ML-r2SCAN+rVV10 gives Ba3NbAs4 (Pnma) a volume of 31.3 Å³ per atom.
ML-DD-RSH-CAM predicts that H_i in Cu2SiTe3 (No. 9) (remark: further charges may be stable) has a transition level below conduction band (0/-1) of 0.79 eV.